Note: every value here is a machine-learned estimate of the named method's result; none was calculated or measured. Some random noise has been added.

The work of separation (relaxed, with the impurity staying on whichever surface gives the lower energy) obtained with ML-predicted r2SCAN+rVV10 for the Ir(001)-on-fluorite-type CaF2(111) interface carrying 7.9e14 atoms/cm² of B (remark: this method failed a lab check: a work of adhesion's change between two substrates) is about 0.6 J/m^2.
If ML-predicted hybrid DFT (HSE06) is used for the Te-O pair (Te_{O}–O_{i}) in alpha-quartz silicon(IV) oxide (No. 154), the resulting binding energy of the complex (positive = bound) for neutral pair from neutral constituents is 1.9 eV.
The table lists the ML-predicted hybrid DFT (HSE06) Eb (energy cost of separating the pair) for neutral pair from neutral constituents for Cu on Ge's site next to W on Ge's site in diamond-cubic Ge (Fd-3m) as 0.1 eV.
For a Sn-on-Ge substitution adjacent to an interstitial W atom in zincblende SiGe (alloy with ordered site occupancy), the pair binding energy (neutral defects, > 0 is attractive) at the ML-predicted hybrid DFT (HSE06) level of theory is -0.1 eV.
Based on ML-predicted hybrid DFT (HSE06), the complex binding energy for neutral defects (positive means attraction) for a Zn–Ni defect pair (Zn(i)–Ni(Ge)) in diamond-cubic germanium is estimated at 2.0 eV.
Note on Ni on Si's site next to Pd on Si's site in diamond cubic Si (Fd-3m): binding energy of the complex (isolated defects minus complex) for neutral defects with ML-predicted hybrid DFT (HSE06) is 1.0 eV.
If ML-predicted DFT (r2SCAN) is used for a film of Ag(001) on HfO2(210) (polar orthorhombic hafnia type) with Si impurities at 7.9e14 cm⁻² at the interface (remark: not checked against measurements), the resulting relaxed interfacial work of separation is 0.5 J/m^2.
For reference, the ML-predicted DFT (r2SCAN) best-site segregation energy for an extra Mn atom between lattice sites at an interface site in the WNi4 (relaxed from COD 1523560)/Si(111) stack (remark: an idealized interface) is about -2.0 eV.
